Estimated by a model fitted to DFT

Task: estimate the surrogate r2SCAN+rVV10 result for Tb2O2Te(103) [I4/mmm] deposited on SrHCl(001) [P4/nmm].
Answer: work of separation 0.55 J/m²

Q: What does surrogate r2SCAN+rVV10 give for ScAl3(100) [Pm-3m] deposited on Ti3Al(0001) [P63/mmc]?
A: The work of separation is 3.49 J/m².

Q: What does surrogate r2SCAN+rVV10 give for Co(100) [Fm-3m] deposited on Zr9S2(001) [I41/amd]?
A: The work of separation is 3.96 J/m².

Q: What does surrogate r2SCAN+rVV10 give for TaB(111) [Cmcm] deposited on In(110) [I4/mmm]?
A: The work of separation is 2.4 J/m².

Task: estimate the surrogate r2SCAN+rVV10 result for YSi2(001) [I41/amd] deposited on ScGe(001) [Cmcm].
Answer: work of separation 1.8 J/m²

Task: estimate the surrogate r2SCAN+rVV10 result for P63/m Ti3Se4(10-10) on P42/mnm Bi2MgO6(110) (remark: this method failed a lab check: work of separation).
Answer: work of separation 4.33 J/m²

Q: What does surrogate r2SCAN+rVV10 give for Pt2Ge(11-21) [P-62m] deposited on Pt2B(0001) [P63/mmc]?
A: The work of separation is 3.26 J/m².

Q: What does surrogate r2SCAN+rVV10 give for La(100) [Fm-3m] deposited on WN(10-12) [P-6m2]?
A: The work of separation is 3.39 J/m².